# Learned estimates of DFT results for materials that may not exist (not first-principles results)

Crystal  Method  Remark  Schottky barrier Φ$_{n}$ [eV]
NiSb on GaAs(110)  ML-r2SCAN with HSE06 band edges  this method failed a lab check  0.7
CaSi2 on BP(001)  ML-r2SCAN with HSE06 band edges  this method failed a lab check  1.0
Hf$_{2}$Pd in contact with AlAs (110)  ML-r2SCAN with HSE06 band edges  this method failed a lab check  0.6
Ti$_{2}$Cu$_{3}$ in contact with Si (001), with interfacial Pd  ML-r2SCAN with HSE06 band edges  this method failed a lab check  0.5
LaC$_{2}$ in contact with 6H-SiC (0001)  ML-r2SCAN with HSE06 band edges  this method failed a lab check  0.8
RhPb on AlGaN2(0001)  ML-r2SCAN with HSE06 band edges  this method failed a lab check  1.3
ZrPd$_{3}$ in contact with 6H-SiC (000$\bar{1}$)  ML-r2SCAN with HSE06 band edges  this method failed a lab check  1.0
CuGa$_{2}$ in contact with H-terminated diamond (110)  ML-r2SCAN with HSE06 band edges  this method failed a lab check  4.9
CuAl$_{2}$ in contact with GaN (10$\bar{1}$0)  ML-r2SCAN with HSE06 band edges  this method failed a lab check  0.8
NiZn in contact with AlN (000$\bar{1}$)  ML-r2SCAN with HSE06 band edges  this method failed a lab check  3.2
Er5Si3 on AlGaAs2(001)  ML-r2SCAN with HSE06 band edges  this method failed a lab check; 4f levels left out  0.5
TiTe in contact with AlGaSb$_{2}$ (001)  ML-r2SCAN with HSE06 band edges  this method failed a lab check  0.6
YGa in contact with GaN (10$\bar{1}$0)  ML-r2SCAN with HSE06 band edges  this method failed a lab check  1.0
NiB in contact with InP (001)  ML-r2SCAN with HSE06 band edges  this method failed a lab check  0.4
Sb in contact with diamond (001)  ML-r2SCAN with HSE06 band edges  this method failed a lab check  4.4
RhSn$_{2}$ in contact with AlN (10$\bar{1}$0)  ML-r2SCAN with HSE06 band edges  this method failed a lab check  2.9